Estimates from a network trained on simulations for possibly hypothetical materials (not first-principles results)

ML-r2SCAN run on AlCoGa₄ in Pmma finished: elastic constant (C13) = 61 GPa
ML-r2SCAN run on YbPtZnGa in Pnma finished: elastic constant (C13) = 72 GPa
ML-r2SCAN run on YCo₂Ti in Pmma finished: elastic constant (C13) = 66 GPa
ML-r²SCAN+rVV10 run on Y₄AuTeO₂ in P2/m finished: elastic constant (C13) = 66 GPa
ML-r2SCAN run on ZnCrTiS₄ in Imma finished: elastic constant (C13) = 71 GPa
ML-r2SCAN run on Hf₄Ta₂GeB₁₀ in Amm2 finished: elastic constant (C13) = 130 GPa
ML-r²SCAN+rVV10 run on ZrAl₂ZnGe₂Te₁₂ in I4mm finished: elastic constant (C13) = 16 GPa
ML-r2SCAN run on HfPt₄Al in P4/mmm finished: elastic constant (C13) = 168 GPa